Learned estimates of DFT results for real and hypothetical materials (not calculations):

Cu<sub>2</sub>NbTe<sub>6</sub> (P-31m); ML-r²SCAN+rVV10; states at Fermi level with spin-orbit coupling 0.54 per eV per atom
Mg<sub>56</sub>ZnCo<sub>3</sub>Rh<sub>4</sub> (R3m); ML-r2SCAN; states at Fermi level with spin-orbit coupling 0.40 per eV per atom
HfAl6Zn5 (Cmmm); ML-r2SCAN; states at Fermi level with spin-orbit coupling 0.33 per eV per atom
In<sub>2</sub>SbSe<sub>3</sub> (P-3m1); ML-r²SCAN+rVV10; states at Fermi level with spin-orbit coupling 0.19 per eV per atom
YPd<sub>6</sub>Ga<sub>4</sub> (P-6m2); ML-r2SCAN; states at Fermi level with spin-orbit coupling 0.44 per eV per atom
Co<sub>3</sub>SnSi (Amm2); ML-r2SCAN; states at Fermi level with spin-orbit coupling 0.44 per eV per atom
MgZn<sub>2</sub>Ga<sub>5</sub>Co<sub>4</sub>Ni<sub>4</sub> (R32); ML-r2SCAN; states at Fermi level with spin-orbit coupling 0.38 per eV per atom
AgBi (I4/mmm); ML-r2SCAN; states at Fermi level with spin-orbit coupling 0.38 per eV per atom